Machine-learning estimates, not calculations

We ran ML-r2SCAN+rVV10 on face-centered cubic Ac(111)/TiSi2(021) [Cmcm] and found that its work of separation is 2.56 J/m².
When hexagonal TaB2(10-12)/cubic Co2MnGa(100) is calculated with ML-r2SCAN+rVV10, the work of separation is 4.69 J/m².
When orthorhombic perovskite BaTiO3(100)/orthorhombic Cs2Se3(010) is calculated with ML-r2SCAN+rVV10, the work of separation is 0.63 J/m².
We ran ML-r2SCAN+rVV10 on Rh(111) on TiSi2(001) (C54 structure) (remark: this method has passed no lab check, and failed one on pairs that react) and found that its work of separation is 4.97 J/m².
When cubic PrB6(111)/tetragonal Pd4Se(100) is calculated with ML-r2SCAN+rVV10, the work of separation is 3.08 J/m².
We ran ML-r2SCAN+rVV10 on Fm-3m TbAs(100) on P4/mmm CuAu(110) and found that its work of separation is 1.74 J/m².
When cubic Cu3Au(111)/orthorhombic RuB2(100) is calculated with ML-r2SCAN+rVV10, the work of separation is 3.18 J/m².
We ran ML-r2SCAN+rVV10 on P-3m1 Ti2O(10-10) on P63/mcm Zr5Si3(10-11) and found that its work of separation is 3.96 J/m².